compound  symmetry  system  functional  remark  result
amorphous Ge0.9Hf0.1O1.22N0.52/Si insulator-semiconductor interface  -  -  ML-r2SCAN with hybrid band edges  a learned potential made the glass; this method failed a lab check  conduction band offset (CBO, Ge0.9Hf0.1O1.22N0.52 relative to Si) 0.40 eV
a-(In2O3)0.376(B2O3)0.333(ZrO2)0.291  -  -  ML-r2SCAN+rVV10  a learned potential made the glass  E_form -2.44 eV/atom
C  Fd-3m, no. 227  substitutional nitrogen atom (NC)  ML-HSE06  further charges may be stable  (+/0) level relative to the valence band maximum 3.35 eV
β-AlIn0.5Ga0.5O3/β-Al0.75Ga1.25O3 on β-Al0.5Ga1.5O3(001)  -  -  an ML model of a dielectric-dependent hybrid with spin–orbit coupling  this method failed a lab check  barrier height for electrons going from β-AlIn0.5Ga0.5O3 to β-Al0.75Ga1.25O3 0.57 eV
Ba2ScFeS4F2  Pbcn, no. 60  -  ML-r²SCAN  -  formation enthalpy -2.48 eV/atom
Ba2Sr(FeO3)2  C2/m, no. 12  at a temperature of 300 K  ML-r²SCAN  -  monoisotopic lattice thermal conductivity 2.32 W/m·K
CaHfO3–Pb0.5Ba0.5SnO3 heterointerface, pseudomorphic on Ba0.5Pb0.5TiO3(001)  -  -  an ML model of a dielectric-dependent hybrid with spin–orbit coupling  this method failed a lab check  barrier height for electrons going from CaHfO3 to Ba0.5Pb0.5SnO3 -3.13 eV
a-(CaO)0.55(HfO2)0.45  -  -  ML-r²SCAN  a learned potential made the glass  static dielectric constant ε0 15.5
amorphous W77B14N9  -  -  ML-r²SCAN  a learned potential made the glass; the modulus is about 15% above a fully relaxed glass's  Young modulus 250 GPa
LiAgAu2  F-43m, no. 216  -  ML-r²SCAN  -  predicted band gap 0.00 eV
ScPd2Ga on top of diamond(110)  -  -  ML-r²SCAN  -  areal energy density of the interface 3.94 J/m²
Li3P11  Cm  -  ML-r²SCAN  -  effective mass of a hole (m*h) 0.81 mₑ
YSn3 on top of AlGaAs2(110)  -  -  ML-r2SCAN with HSE06 band edges  this method failed a lab check  φBn 0.93 eV
Na(110) on Ti-ended CaTiO3(010) (orthorhombic perovskite structure)  -  -  ML-r2SCAN+rVV10 with HSE06 band edges  -  φBn -0.12 eV
amorphous Te54Sr46 oxide  -  -  ML-r2SCAN+rVV10  a learned potential made the glass  E_form -2.01 eV/atom
Ca3La3GeN4F7  Pnma  at 300 K  ML-r²SCAN  -  monoisotopic lattice thermal conductivity 2.00 W/m·K
LiNi4Sb12  Im-3, no. 204  -  ML-r2SCAN+rVV10  -  formation enthalpy -0.15 eV/atom
PbZnCl4  I4_1/amd, no. 141  -  ML-r2SCAN+rVV10  -  effective mass of electrons 1.12 mₑ
Cu3Cd on amorphous Al2O3  -  -  ML-r²SCAN  a learned potential made the glass  rigid work of separation 0.75 J/m²
NaGaSn3As2  R3m, no. 160  -  ML-r²SCAN  -  formation enthalpy -0.22 eV/atom
Co2GeNi3  P4/mmm, no. 123  -  ML-r²SCAN  -  plasma frequency ωp 5.03 eV
C14H15NO  P-1, no. 2  -  ML-r²SCAN  without LO-TO splitting  highest phonon wavenumber at q = 0 (without LO–TO splitting) 3182 cm-1
Ba2Co(SeO3)3  P-1, no. 2  -  ML-r2SCAN+U  without LO-TO splitting  highest phonon wavenumber at q = 0 (without LO–TO splitting) 834 cm-1
Nb6Cr5Mn  Immm  -  ML-r²SCAN  -  predicted band gap 0.00 eV
NbSn2 on top of InGaAs2(001)  -  -  ML-r²SCAN  -  areal energy density of the interface 0.79 J/m²
amorphous Mg48Sc29Si23 oxide  -  -  ML-r²SCAN  a learned potential made the glass  E_form -3.14 eV/atom
Hg impurity in Ru at T = 800 K  -  -  ML-r²SCAN  -  free energy of grain boundary segregation -0.88 eV
AuSn3Te2(107) surface  I4/mmm, no. 139  -  ML-r2SCAN+rVV10  -  surface energy per unit area 0.45 J/m²
Cu3HgTe2  C2/m  -  ML-HSE06  -  predicted band gap 0.00 eV
In0.5625Al0.25Ga0.1875As–Al0.3125In0.6875P heterointerface, pseudomorphic on GaSb(001)  -  -  ML-HSE06 with spin–orbit coupling  this method failed a lab check  barrier height for holes going from In0.5625Al0.25Ga0.1875As to In0.6875Al0.3125P 0.27 eV
amorphous Si69Y21Al10 oxide  -  -  ML-HSE06  a learned potential made the glass  predicted Eg (with band tails) 5.88 eV
Ga2S3  I4_1/amd, no. 141  nitrogen dopant on a sulfur site (NS), Δμ at the growth limit of lowest defect ΔHf  ML-r2SCAN with HSE06 band edges  further charges may be stable  defect formation enthalpy with the Fermi energy at midgap 1.89 eV